Predictions of a model fitted to DFT (not calculations):

| compound | space group | system | method | remark | result |
|---|---|---|---|---|---|
| triclinic Cu2CdZr2Mg4Rb2Te11 | P-1, #2 | - | ML-hybrid DFT (HSE06) | - | estimated band gap E_g 1.08 eV |
| a-HfO2 covered by LuRh | - | - | ML-DFT (r2SCAN) | a learned potential made the glass; this method failed a lab check | Φ_m,eff 3.58 eV |
| Cu2ZnTiSe4 | I-42m | (102) surface, from the bulk band edges | ML-hybrid DFT (HSE06) | - | VBM depth below vacuum 5.91 eV |
| β-Ga2O3(100)–Ta2C interface | - | - | ML-r2SCAN with HSE06 band edges | this method failed a lab check | barrier height Φ_Bn 0.23 eV |
| Ca3Sc3CdFe6C8 | Fddd | - | ML-r2SCAN, quasi-harmonic to first order | - | direction-averaged linear expansion coefficient α_L(300 K) computed with the r2SCAN functional 7.7 ×10⁻⁶ K⁻¹ |
| Ca2N contact to monolayer PtS2 | - | - | ML-r2SCAN+rVV10 | - | work of adhesion W_adh for rigid separation 2.19 J m⁻² |
| tetragonal SnTaRu2 | P4/mmm, #123 | - | ML-DFT (r2SCAN) | - | E_form -0.27 eV per atom |
| gallium-arsenic-antimony-sulfur glass (25 at.% Ga, 26 at.% As, 14 at.% Sb and 35 at.% S) | - | - | ML-r2SCAN+D3 | a learned potential made the glass | formation energy -0.32 eV per atom |